Machine-learning estimates, not calculations

1. Fm-3m Rh(100) on I-4 ZnGa2Se4(100): ML-estimated r2SCAN+rVV10 (remark: this method failed a lab check: work of separation) work of separation 2.34 J/m²
2. Fd-3m Ti2C(110) on C2/m CuAl(11-2): ML-estimated r2SCAN+rVV10 work of separation 4.07 J/m²